Crystal	Method	ρ_mass [g/cm^3]
amorphous As14Ga7Sb26Se53	an ML model of a learned potential	5.00
amorphous Ge0.85Y0.08Al0.07OxNy (N/(N+O) = 0.36)	an ML model of a learned potential	4.02
amorphous As25Se62Si13	an ML model of a learned potential	3.73
amorphous As30Sb6Se38Te26	an ML model of a learned potential	4.85